Calculated results with some random noise added

Q: What does approximate HSE06 give for the C–Zr complex (CO–ZrIn) in cubic In$_{2}$O$_{3}$ (remark: C_O–Zr_In(+7) may not be converged; the host may rearrange around C_O–Zr_In(+5); C_O–Zr_In(+5) may not be converged)?
A: The transition level (5+/7+) above E$_{v}$ is 1.06 eV.

Task: estimate the approximate HSE06 result for the N–vacancy complex (NO–VIn) in InGaZnO$_{4}$ in P2/m (an ordered alloy).
Answer: transition level (3-/0) above E$_{v}$ 2.75 eV

Q: What does approximate HSE06 give for the Be–Cd complex (BeGa–CdGa) in α-GaN (remark: the host may rearrange around Be_Ga–Cd_Ga(+1))?
A: The transition level (-/+) above E$_{v}$ is 0.68 eV.

Q: What does approximate HSE06 give for the C–F complex (CO–FO) in monoclinic HfO$_{2}$ in P2$_{1}$/c?
A: The transition level (-/2+) above E$_{v}$ is 2.87 eV.

Task: estimate the approximate HSE06 result for the Cl–Si complex (ClO–SiAl) in α-Al$_{2}$O$_{3}$.
Answer: transition level (0/2+) above E$_{v}$ 6.39 eV

Q: What does approximate HSE06 give for the F–Hf complex (FO–HfZr) in m-ZrO$_{2}$?
A: The donor level (0/+) above E$_{v}$ is 4.97 eV.

Task: estimate the approximate HSE06 result for the N–S complex (NO–SO) in zincite (ZnO) (remark: N_O–S_O can rearrange into a lower defect).
Answer: double donor level (+/2+) above E$_{v}$ 0.37 eV

Task: estimate the approximate HSE06 result for the Mg–Si complex (MgSi–SiC) in 4H-SiC.
Answer: transition level (0/3+) above E$_{v}$ 1.06 eV

Q: What does approximate HSE06 give for O on N's site next to Si on B's site in h-BN in P63/mmc?
A: The donor level (0/+) above E$_{v}$ is 2.15 eV.

Q: What does approximate HSE06 give for interstitial C next to interstitial H in diamond cubic Si in Fd-3m?
A: The acceptor level (-/0) above E$_{v}$ is 0.77 eV.

Q: What does approximate HSE06 give for the C–vacancy complex (CP–VIn) in zincblende InP (remark: C_P–v_In(+3) can rearrange into a lower defect; C_P–v_In(+1) can rearrange into a lower defect; C_P–v_In can rearrange into a lower defect)?
A: The transition level (+/3+) above E$_{v}$ is 0.48 eV.

Q: What does approximate HSE06 give for the C–Ge complex (CO–GeSi) in low quartz (SiO$_{2}$) (remark: C_O–Ge_Si(+3) can rearrange into a lower defect; C_O–Ge_Si(+3) has rearranged away from the named sites; C_O–Ge_Si(+3) may not be converged; C_O–Ge_Si(+2) has rearranged away from the named sites; C_O–Ge_Si can rearrange into a lower defect; the host may rearrange around C_O–Ge_Si(+3))?
A: The triple donor level (2+/3+) above E$_{v}$ is 0.03 eV.

Q: What does approximate HSE06 give for Ca on Al's site next to Zn on Al's site in wurtzite AlN in P63mc?
A: The donor level (0/+) above E$_{v}$ is 0.59 eV.

Task: estimate the approximate HSE06 result for Mg on C's site next to P on C's site in C in Fd-3m.
Answer: donor level (0/+) above E$_{v}$ 1.97 eV

Q: What does approximate HSE06 give for Ge on Y's site next to interstitial O in cubic Y2O3 in Ia-3 (remark: the host may rearrange around Ge_Y–O_i(+3))?
A: The triple donor level (2+/3+) above E$_{v}$ is 0.29 eV.

Task: estimate the approximate HSE06 result for the Sr–vacancy complex (SrLa–VO) in rhombohedral perovskite LaAlO$_{3}$.
Answer: acceptor level (-/0) above E$_{v}$ 3.49 eV